We used a machine-learned model to estimate what the named method would give for every value below; these are not calculations or measurements. Some random noise has been added.

As for the Cu (001)/B-terminated aluminium diboride-structured TaB2 (0001) interface after the addition of 8.3 C atoms per square nanometre (remark: this method has passed no lab check, and failed one on pairs that react), the relaxed work of adhesion with ML-predicted r2SCAN+rVV10 comes out at 1.8 J m⁻².
The predicted work of separation (relaxed separated slabs minus the joined interface, per unit area, with the impurity on its preferred side) for the Mo (110)/ZrO2 (001) (tetragonal zirconia type) boundary decorated with 4.4 atoms/nm² of C (remark: not checked against measurements), using ML-predicted DFT-r2SCAN, is 1.2 J m⁻².
The table lists the ML-predicted DFT-r2SCAN film-substrate work of separation (including relaxation, with the impurity remaining on the surface where it is more stable) for Sn (100) on Al-terminated 211 MAX-structured V2AlC (0001) with N at a dose of 2.6e14 cm^-2 where the two meet (remark: not checked against measurements) as 1.1 J m⁻².
For the Au (001)-on-antifluorite-structured Li2O (110) interface carrying 4.5 atoms of S per square nanometre (remark: this method failed a lab check: a work of adhesion's change between two substrates), the work of adhesion (energy per area to part the interface into relaxed surfaces, leaving the impurity where the energy is lower) at the ML-predicted r2SCAN+rVV10 level of theory is about 0.8 J m⁻².
At the ML-predicted DFT-r2SCAN level, the relaxed adhesion energy (work per area to split the interface, minimized over which surface keeps the impurity) for the interface between Ir (001) and ruthenium diboride-structured RuB2 (110) containing 1.1e15 atoms/cm² of H (remark: not checked against measurements) is 2.43 J m⁻².
For a system consisting of ζ-Fe2N-structured Mo2C (111) covered first with 11.2 S atoms per square nanometre and then with Re (0001) (remark: not checked against measurements), the ML-predicted DFT-r2SCAN interfacial work of separation (both surfaces relaxed, impurity retained by the one that binds it more strongly) is about 1.7 J m⁻².
With ML-predicted r2SCAN+rVV10, the separation energy per unit area (after relaxation, impurity kept on the side that minimizes the energy) for Bi (0001) on anti-rutile-structured Ti2N (111) with an amount of Cr equivalent to 2.00 ML between them (remark: this method has passed no lab check, and failed one on pairs that react) is 2.3 J m⁻².
Based on ML-predicted DFT-r2SCAN, the interfacial work of separation for an interface holding an amount of Cl equivalent to 0.33 ML between Ni (111) and Si3N4 (0001) (α-silicon nitride type) (remark: not checked against measurements) is estimated at 0.0 J m⁻².
This section concerns Cu (111)/SrO-terminated cubic perovskite-structured SrTiO3 (001) with 9.2e14 atoms/cm² of Mg between film and substrate (remark: not checked against measurements), whose work of separation (relaxed separated slabs minus the joined interface, per unit area, with the impurity on its preferred side) in ML-predicted DFT-r2SCAN is about 1.1 J m⁻².
For Re (0001) on anti-anatase-structured Mo2N (001) with an amount of Cl equivalent to 3/4 ML where the two meet (remark: this method has passed no lab check, and failed one on pairs that react), the relaxed separation work (lower of the values for leaving the impurity on the film or on the substrate) expected from ML-predicted r2SCAN+rVV10 is 2.18 J m⁻².
Density functional theory with ML-predicted r2SCAN+rVV10 puts the film-substrate work of separation (including relaxation, with the impurity remaining on the surface where it is more stable) for the La (111)/CrB-structured VB (101) interface with S at 5.9 atoms per nm² (remark: this method has passed no lab check, and failed one on pairs that react) at about 2.1 J m⁻².
The short answer is that the ML-predicted r2SCAN+rVV10 impurity-modified work of separation for the Cr (110)/CrB-structured NbB (111) stack with an amount of S equivalent to 1/3 ML between the layers (remark: this method has passed no lab check, and failed one on pairs that react) is about 1.9 J m⁻².
